- Pt₆NiCo (No. 123): ML-r2SCAN imaginary dielectric function ε2 (interband only) at 1.5 eV 35.7
- TiNbCu2Ge4 (P4mm): ML-r2SCAN imaginary dielectric function ε2 (interband only) at 1.5 eV 35.1
- Fe7As16 (C2/m): ML-r2SCAN imaginary dielectric function ε2 (interband only) at 1.5 eV 16.0
- Al₃Cu₄ (No. 148): ML-r2SCAN imaginary dielectric function ε2 (interband only) at 1.5 eV 27.5
- ZnAlMn₄Ca₂ (No. 51): ML-r2SCAN imaginary dielectric function ε2 (interband only) at 1.5 eV 23.1
- CuNi₉Fe₂ (No. 123): ML-r2SCAN imaginary dielectric function ε2 (interband only) at 1.5 eV 34.2
- Hf₂Ru₅NbLu₂ (No. 127): ML-r2SCAN imaginary dielectric function ε2 (interband only) at 1.5 eV 25.5
- AlAgYCa (No. 216): ML-r2SCAN imaginary dielectric function ε2 (interband only) at 1.5 eV 10.5
- Zn₄Au₂Mg₃ (No. 12): ML-r2SCAN imaginary dielectric function ε2 (interband only) at 1.5 eV 24.5
- ordered Mg₁.₅Zn₁.₅Li (No. 63): ML-r2SCAN imaginary dielectric function ε2 (interband only) at 1.5 eV 27.2
- Zr₅B₆ (No. 65): ML-r2SCAN imaginary dielectric function ε2 (interband only) at 1.5 eV 15.9
- Ir₆MoNb (No. 187): ML-r2SCAN imaginary dielectric function ε2 (interband only) at 1.5 eV 32.3
- Nb2Cr4C3 (Pmma): ML-r2SCAN imaginary dielectric function ε2 (interband only) at 1.5 eV 33.4
- Y2Ni3AsGe4 (P-4m2): ML-r2SCAN imaginary dielectric function ε2 (interband only) at 1.5 eV 23.3
- WAl12 (Im-3): ML-r2SCAN imaginary dielectric function ε2 (interband only) at 1.5 eV 60.5
- Al₃W₂Ge (No. 194): ML-r2SCAN imaginary dielectric function ε2 (interband only) at 1.5 eV 18.7